Approximate values from a learned model for possibly hypothetical materials (not first-principles results).

[ML-HSE] Ag2CdGeSe4 (space group No. 55): electronic polarisability = 34.4 Å³ per formula unit
[ML-r²SCAN] La3Fe3WS3O9 (space group P4/mmm): electronic polarisability = 47.5 Å³ per formula unit
[ML-r2SCAN and HSE06] La16GdIr7O48 (space group No. 14): electronic polarisability = 68 Å³ per formula unit
[ML-HSE] Sr3Ac2MgSi4S7O8 (space group No. 1): electronic polarisability = 49.7 Å³ per formula unit
[ML-r²SCAN] Ag2Tm2TeS3 (space group I41/acd): electronic polarisability = 30.7 Å³ per formula unit
[ML-r²SCAN] Y4N2S3 (space group No. 58): electronic polarisability = 27.7 Å³ per formula unit
[ML-r2SCAN and r2SCAN+rVV10] CaAg2SiSe3S (space group No. 1): electronic polarisability = 29.1 Å³ per formula unit
[ML-HSE] Cs2YLuTe4 (space group No. 164): electronic polarisability = 44.6 Å³ per formula unit
[ML-HSE] Sr7H12Cl2 (space group No. 174): electronic polarisability = 34.8 Å³ per formula unit
[ML-r2SCAN and HSE06] BaIrSeO6 (space group No. 149): electronic polarisability = 16.0 Å³ per formula unit
[ML-HSE] SrBiO4 (space group C2/m): electronic polarisability = 11.6 Å³ per formula unit
[ML-HSE] Lu4AlBiO9 (space group P-1): electronic polarisability = 23.8 Å³ per formula unit
[ML-HSE] GaCrS3 (space group No. 15): electronic polarisability = 16.2 Å³ per formula unit
[ML-r²SCAN] AgIO4 (space group No. 88): electronic polarisability = 10.8 Å³ per formula unit
[ML-r²SCAN] Ca2OSe (space group No. 63): electronic polarisability = 10.5 Å³ per formula unit
[ML-HSE] BaZnCoCl6 (space group No. 5): electronic polarisability = 22.2 Å³ per formula unit
[ML-r2SCAN and HSE06] Cs2Na2ZrO4 (space group No. 12): electronic polarisability = 16.8 Å³ per formula unit
[ML-HSE] Cd3Ga3Sb2AsS3 (space group No. 143): electronic polarisability = 49.3 Å³ per formula unit
[ML-r2SCAN+U and HSE06] La2Mo2O7 (space group No. 88): electronic polarisability = 22.2 Å³ per formula unit
[ML-r2SCAN+U and HSE06] CrAl2O4 (space group No. 15): electronic polarisability = 7.4 Å³ per formula unit
[ML-r2SCAN+U and HSE06] YErGePdF12 (space group Amm2): electronic polarisability = 15.0 Å³ per formula unit
[ML-HSE] HfNBr (space group No. 166): electronic polarisability = 7.4 Å³ per formula unit
[ML-r²SCAN] Na3MoO3Cl3 (space group No. 146): electronic polarisability = 17.1 Å³ per formula unit
[ML-HSE] Ag2HfTeO6 (space group No. 148): electronic polarisability = 15.3 Å³ per formula unit
[ML-HSE] Zn3B2N4 (space group P212121): electronic polarisability = 12.3 Å³ per formula unit
[ML-HSE] CsGe2(AsO4)3 (space group No. 167): electronic polarisability = 23.4 Å³ per formula unit
[ML-r²SCAN] MgNiO2 (space group No. 33): electronic polarisability = 4.61 Å³ per formula unit
[ML-r2SCAN and HSE06] Ag2V2O7 (space group No. 12): electronic polarisability = 23.6 Å³ per formula unit
[ML-r²SCAN] Nd2Sn2O5S2 (space group No. 139): electronic polarisability = 26.4 Å³ per formula unit
[ML-HSE] C14H8CuF4N4O4 (space group P-1): electronic polarisability = 29.3 Å³ per formula unit
[ML-HSE] Ca2LuO2(VO4) (space group Cmc21): electronic polarisability = 15.3 Å³ per formula unit
[ML-HSE] NaHfAgBiO7 (space group No. 9): electronic polarisability = 20.5 Å³ per formula unit